Calculated results with some random noise added

{"compound": "cubic diamond (carbon)", "system": "divacancy", "method": "approximate HSE06", "binding energy (positive if they attract) (v_C(0) + v_C(+1) → v_C–v_C(+1)) [eV]": 4}
{"compound": "α-quartz silicon(IV) oxide", "space_group": "No. 154", "system": "defect pair of Si-site Hf and interstitial F", "method": "approximate HSE06", "remark": "Hf_Si–F_i(+1) can rearrange into a lower defect; Hf_Si–F_i can rearrange into a lower defect; the host may rearrange around Hf_Si–F_i(+1); F_i(+1) can rearrange into a lower defect; F_i can rearrange into a lower defect", "binding energy (positive if they attract) (Hf_Si(0) + F_i(+1) → Hf_Si–F_i(+1)) [eV]": 0.55}
{"compound": "MgO", "space_group": "Fm-3m", "system": "Ga on Mg's site next to Ga on Mg's site", "method": "approximate HSE06", "binding energy (positive if they attract) (Ga_Mg(+1) + Ga_Mg(+1) → Ga_Mg–Ga_Mg(+2)) [eV]": -0.3}
{"compound": "hcp elemental ruthenium", "system": "Ru-vacancy-assisted migration of Ru-site Sn", "method": "approximate r2SCAN", "migration barrier (at least along [1 0 0]) [eV]": 2.47}
{"compound": "bixbyite indium sesquioxide", "system": "In-vacancy-assisted migration of In-site La, -3 charge state", "method": "approximate r2SCAN", "migration barrier (in all three dimensions) [eV]": 3.02}
{"compound": "molybdenite (molybdenum(IV) sulfide)", "space_group": "No. 194", "system": "molybdenum divacancy", "method": "approximate HSE06", "remark": "v_Mo–v_Mo(-1) can rearrange into a lower defect; v_Mo–v_Mo can rearrange into a lower defect; the host may rearrange around v_Mo–v_Mo(-1)", "binding energy (positive if they attract) (v_Mo(-1) + v_Mo(0) → v_Mo–v_Mo(-1)) [eV]": 2.81}
{"compound": "tetragonal strontium titanium oxide", "system": "interstitial Mn diffusion, +2 charge state, unpaired electrons: 3", "method": "approximate r2SCAN", "remark": "If the spin changes on the way, to 5 unpaired electrons, the barrier in r2SCAN in the smaller cell could be as low as 1.53 eV", "migration barrier (in all three dimensions) [eV]": 1.89}
{"compound": "cassiterite (tin(IV) oxide)", "system": "defect pair of Sn-site Al and O-site F", "method": "approximate HSE06", "binding energy (positive if they attract) (Al_Sn(0) + F_O(+1) → Al_Sn–F_O(+1)) [eV]": 0.27}